Estimated by a model fitted to DFT

Compound; Functional; Remark; Work of separation [J/m2]
Cd(0001) on B-ended MoB2(0001) (rhombohedral MoB2 structure); ML-predicted r2SCAN+rVV10; this method has passed no lab check, and failed one on pairs that react; 1.44